compound, method, remark, rigid work of separation [J m-2]
"largely disordered Hf3Ru deposited on a-Al2O3, with 4.5 O/nm² at the interface", ML-r2SCAN, a learned potential made the glass, 3.4